Output of a DFT surrogate for known or invented materials.

a-Zr₄₂C₅₈ (2.380 g/cm3)
functional: ML-r2SCAN
remark: a learned potential made the glass
static dielectric constant: 18

Hf₂V₂O (P4/mmm), (113) face
functional: ML-r2SCAN
E_surf: 2.2 J/m²

MgCrAlO4 (Pnma)
functional: ML-r²SCAN+U
effective mass of a hole (m*_h): 6 m₀

niobium tin carbide (P6₃/mmc)
functional: ML-r2SCAN
predicted bandgap energy: 0.0 eV